According to ML-r2SCAN+rVV10 with HSE06 band edges, monolayer MoSi₂N₄ on a graphite electrode (remark: this method failed a lab check) has an electron barrier of 0.98 eV. At the ML-HSE06 hybrid DFT level, oxygen substituting for fluorine (O_F) in Be8 F28 K3 Rb9 (space group I4/mmm, No. 139) (remark: further charges may be stable) shows a transition level above valence band (+1/0) of 1.27 eV. According to ML-r2SCAN+D4, ZnInGaS4 (space group R32) has an energy of formation of -0.80 eV per atom. According to ML-r2SCAN+rVV10 with HSE06 band edges, P63/mmc Mo2GaC(0001) on I-42d CuInTe2(110), fit 2 (remark: this method failed a lab check) has an electron barrier of 0.09 eV. According to ML-DFT (PBEsol), a (110) slab of Al2 C1 Co6 (space group Fm3̄m, No. 225) has a work function of 4.67 eV. At the ML-optB86b-vdW level, O12 Pb3 Sc4 (space group R3, No. 146) shows an energy of formation of -2.39 eV per atom. At the ML-r2SCAN+rVV10 with HSE06 band edges level, Fd-3m C(110) on P21/c Ba3As14(010) shows a valence offset (film less substrate) of -0.50 eV. At the ML model of the study of adsorption in HSE06+D4 (starting from r2SCAN's structures) level, a (001) slab of Ba1 Cu1 Ga2 (space group Cmcm, No. 63) shows an adsorption energy of H by HSE06+D4 of -0.52 eV.